Task: estimate the ML-r2SCAN result for AgTbBaS3 (space group C2).
Answer: highest Γ-point LO phonon wavenumber 304 cm^-1

Q: What does ML-r2SCAN give for Ni6Mn2TaSe10 (space group P312)?
A: The cohesion energy is 4.1 eV/atom.

Task: estimate the ML-r2SCAN result for Au3YSc (space group Cmcm).
Answer: resistivity × MFP along the best axis 12 ×10⁻¹⁶ Ω m²

Q: What does ML-r2SCAN give for AlZn2Co5B2 (space group P4/mbm)?
A: The smallest principal plasma frequency is 2.5 eV.

Q: What does ML-r²SCAN+rVV10 give for a Sn(100) coating on CaF2(110)?
A: The separation between the metal and substrate slabs is 2.9 Å.

Q: What does ML-r2SCAN give for ZrCu6O8 (space group Fm-3m)?
A: The predicted smallest valence-to-conduction band separation at the same k-point is 0.6 eV.

Task: estimate the ML-r²SCAN+rVV10 result for CsNiCeTe3 (space group Cmcm).
Answer: spacing between the uppermost valence band and the next one of like spin 0.01 eV

Q: What does ML-r²SCAN+rVV10 give for BAlSb2 (space group I-42d)?
A: The valence-band hole effective mass within the ab plane is 0.29 m_e.

Q: What does ML-r2SCAN give for Au3W4 (space group C2/m)?
A: The net magnetization is 0.00 Bohr magnetons per atom.

Task: estimate the ML-r2SCAN result for Ga2In5Ca4 (space group P2/m).
Answer: volume 26 A^3/atom

Q: What does ML-r2SCAN give for AgHf2Sc (space group Pmma)?
A: The mean imaginary part of the interband dielectric function from 800 to 2500 nm is 37.

Q: What does ML-r2SCAN give for ZrFe3Ge2 (space group P63/mmc)?
A: The ρλ is 16 ×10⁻¹⁶ Ω m².